Estimated by a model fitted to DFT

formula & space group & system & functional & result \\
\hline
GaP & - & Br_P–V_P complex carrying total charge +1, zinc-blende & estimated HSE06 & diffusion barrier 2.84 eV \\
BAs & F-43m & Pd migration by the interstitial mechanism, zinc-blende, charge +1 & ML-r2SCAN & migration barrier 1.04 eV \\
monoclinic ZrO2 & - & interstitial Nb [+5] & ML-predicted r2SCAN & activation energy for migration 2.23 eV \\
HfO2 & P21/c & vacancy-mediated Mn diffusion, monoclinic, on Hf's site, paired with a vacancy of Hf, charge -1 & estimated r2SCAN & energy barrier for diffusion (excluding formation) 3 eV \\
quartz-type GeO2 & - & Br interstitial with charge +3 & surrogate HSE06 & long-range migration barrier 1.19 eV \\
germanium & - & diffusing Ag interstitials in charge state +2 & ML-estimated HSE06 & hopping barrier for long-range diffusion 0.48 eV \\